formula; symmetry; theory; remark; result
Cu1 Ir2 O9 Sr3(100) surface; P2₁/c, monoclinic; ML-r²SCAN; -; work function Φ 4.48 eV
Si₁₋ₓGeₓ (x = 0.875)/Al₀.₃₁₂₅Ga₀.₆₈₇₅As₀.₆₂₅P₀.₃₇₅ heterojunction, strained to InP (001); -; ML-HSE06 + spin-orbit coupling; this method failed a lab check; CBO (Al₀.₃₁₂₅Ga₀.₆₈₇₅As₀.₆₂₅P₀.₃₇₅ relative to Si₀.₁₂₅Ge₀.₈₇₅) 0.37 eV